Learned estimates of DFT results for materials that may not exist (not simulated directly)

ML-hybrid DFT (HSE06) predicts that GeCeMnO₅ (P2₁/m) has a predicted band gap of 1.9 eV.
ML-HSE06+D3 gives HgCdSeO (R3m) a predicted band gap of 0.1 eV.
ML-hybrid DFT (HSE06) predicts that Cs₃VSbTe₄Se₂ (Cm) has a predicted band gap of 1.1 eV.
ML-hybrid DFT (HSE06) predicts that SrSn₂Te₃ (Immm) has a predicted band gap of 1.0 eV.
ML-hybrid DFT (HSE06) predicts that Cs₃Lu₂F₉ (C2/c) has a predicted band gap of 8.3 eV.
ML-hybrid DFT (HSE06) predicts that titanium(IV) nitride (Ti₃N₄) (Pnma) has a predicted band gap of 1.4 eV.
ML-hybrid DFT (HSE06) gives NdPdF₆ (I-4m2) (remark: 4f levels left out) a predicted band gap of 2.7 eV.
ML-hybrid DFT (HSE06) predicts that Al₁₀H₉CuN₂O₈ (P-1) has a predicted band gap of 3.9 eV.
ML-hybrid DFT (HSE06) gives HgMgGeO₄ (Imma) a predicted band gap of 2.3 eV.
ML-hybrid DFT (HSE06) gives La₃As₅O₁₂ (I-43m) a predicted band gap of 4.8 eV.
ML-hybrid DFT (HSE06) predicts that magnesium dimolybdate (MgMo₂O₇) (P2₁) has a predicted band gap of 5.2 eV.
ML-hybrid DFT (HSE06) predicts that SrCa₇Ba₇TiO₂₂ (Cm) has a predicted band gap of 4.2 eV.
ML-hybrid DFT (HSE06) predicts that YNb2O5N (Pnma) has a predicted band gap of 3.4 eV.
ML-hybrid DFT (HSE06) gives LaSeO (C2) a predicted band gap of 1.7 eV.
ML-hybrid DFT (HSE06) predicts that Ba₁₄Ti₁₁Mo₇NO₄₅ (P2/m) has a predicted band gap of 1.0 eV.
ML-hybrid DFT (HSE06) predicts that Zn(AsF₆)Br (P1) has a predicted band gap of 4.4 eV.
an ML model of an optimally tuned hybrid with spin-orbit coupling gives magnesium indium oxide (MgIn₂O₄) (Fd-3m) a predicted band gap of 4.6 eV.
ML-G0W0 with spin-orbit coupling gives SrSnSeS (Pmn2₁) a predicted band gap of 1.0 eV.
ML-hybrid DFT (HSE06) predicts that Ba₃Al₂S₆ (C2/c) has a predicted band gap of 4.0 eV.
ML-hybrid DFT (HSE06) predicts that V₆Au₂N₃Cl (P-3m1) has a predicted band gap of 0.0 eV.
ML-PBE0 predicts that YBiTe3 (P21/m) has a predicted band gap of 1.9 eV.
ML-hybrid DFT (HSE06) gives EuP₂O₂F₈ (P-1) a predicted band gap of 3.3 eV.
ML-hybrid DFT (HSE06) predicts that germanium(II) oxide (GeO) (P4₂/mnm) has a predicted band gap of 1.6 eV.
ML-hybrid DFT (HSE06) predicts that Al(NH3)2F3 (C2/m) has a predicted band gap of 8.1 eV.